Estimated by a model fitted to DFT

ML-r2SCAN+rVV10 predicts that rhombohedral CrGeTe3(0001) covered by hexagonal Hf3Al3C5(0001) (remark: this method failed a lab check: work of separation) has a work of separation W_sep of 1.53 J m-2.

ML-r2SCAN+rVV10 predicts that tetragonal Cu2CdGeTe4(110) covered by cubic RbCaF3(110) has a work of separation W_sep of 0.49 J m-2.

ML-r2SCAN+rVV10 predicts that tetragonal Bi2O2Se(101) covered by cubic TaC(100) (remark: this method failed a lab check: work of separation) has a work of separation W_sep of 1.02 J m-2.

ML-r2SCAN+rVV10 predicts that cubic CuI(110) covered by cubic V3Si(110) (remark: this method failed a lab check: work of separation) has a work of separation W_sep of 2.18 J m-2.